Estimates from a network trained on simulations for known or invented materials:

Calculations on Sm2Sc6As9P3N28 [No. 113] with ML-r2SCAN (remark: without LO-TO splitting) yield an ω_max(Γ) of 1215 cm^-1. With ML-r2SCAN+rVV10, we obtain for KPt2Se3 [No. 166] (remark: without LO-TO splitting) an ω_max(Γ) of 233 cm^-1. With ML-HSE06, we obtain for CaSiTeO6 [No. 149] an optical permittivity ε_opt of 3.11. Calculations on a (102)-oriented surface of CeAgSb2 [No. 129] with ML-RPBE yield a RPBE-calculated hydrogen adsorption energy ΔE_H* of -0.07 eV. With ML-HSE06, we obtain for the (001) surface of KPrGeSe4 [P21] (from the bulk band edges) (remark: 4f levels left out) an ionization energy of 4.50 eV. With ML-r2SCAN, we obtain for the Ti_Ni–Ni_Ti double antisite in LaNiTi [No. 189] (charge: 0) an energy cost of swapping two nearby atoms of 1.16 eV. Calculations on ordered Cs0.875Na0.125Pb [No. 205] with ML-r2SCAN+rVV10 yield an effective mass (holes) of 1.70 m_e. Calculations on a (0001)-oriented surface of Rb2RhF6 [No. 164] (from the bulk band edges) with ML-r2SCAN yield an ionization energy of 6.13 eV. Calculations on In0.0625Ga0.9375N/In0.375Al0.5Ga0.125N on GaN(0001) with ML-HSE06+SOC (remark: this method failed a lab check) yield a ΔEc (second layer relative to the first layer) of -0.33 eV. Calculations on the point defect C_{S} in AgScP2S6 [No. 163] with ML-HSE06 (remark: further charges may be stable) yield a (+/0) charge transition level above the VBM of 0.66 eV. With ML-r2SCAN, we obtain for a (100)-oriented surface of Ge2IrO6 [No. 136] an ionization energy of 7.01 eV. Calculations on Ba4Se3O [No. 166] with ML-r2SCAN+rVV10 yield an effective mass (holes) of 1.06 m_e. With ML-DD-r2SCANH with spin-orbit coupling, we obtain for P13PdPt5 [No. 61] an estimated VBM–CBM gap of 0.60 eV. With ML-r2SCAN with HSE06's shift, we obtain for melt-quenched amorphous Hf0.67Si0.18Al0.15O0.77N0.77 (remark: a learned potential made the glass; this method failed a lab check) an estimated Tauc gap of 3.58 eV. With ML-r2SCAN+rVV10, we obtain for melt-quenched amorphous 41.8Y2O3–40Al2O3–18.2HfO2 (mol%) (remark: a learned potential made the glass) a Young's modulus E of 126 GPa. With ML-r2SCAN+rVV10, we obtain for TlBSe2S [No. 9] an effective mass (holes) of 1.05 m_e. With ML-r2SCAN+rVV10 with HSE06 band edges, we obtain for the point defect Al_{Sn} in SnSiS3 [No. 14] (remark: further charges may be stable) a (0/-) charge transition level above the VBM of 1.62 eV. Calculations on In0.75Ga0.25P/Al0.875Ga0.125As on GaSb(001) with ML-HSE06+SOC (remark: this method failed a lab check) yield a ΔEv (first layer relative to the second layer) of -0.02 eV. With ML-r2SCAN+rVV10, we obtain for a (120)-oriented surface of Ga2Te4MoAu [No. 25] an E_surf of 0.50 J/m^2. With ML-r2SCAN+rVV10, we obtain for melt-quenched amorphous 95La2O3–5Y2O3 (mol%) (remark: a learned potential made the glass) a formation energy per atom of -3.65 eV atom⁻¹. With ML-r2SCAN+rVV10 with HSE06 band edges, we obtain for the zircon-type yttrium phosphate (100)/lanthanum(001) interface a barrier height ΦBn of 2.36 eV. With ML-r2SCAN+rVV10, we obtain for a (110)-oriented surface of Ta2MgNi [No. 225] an E_surf of 1.89 J/m^2. Calculations on the point defect v_{O}^0 in LuSc2Ag3O6 [No. 2] (O-rich) with ML-r2SCAN yield a formation energy E_f of 4.16 eV. With ML-r2SCAN+rVV10 with HSE06 band edges, we obtain for P21/m HfSe3(001) on Fm-3m Cs2ZrCl6(100) a ΔEv (film relative to the substrate) of 1.10 eV.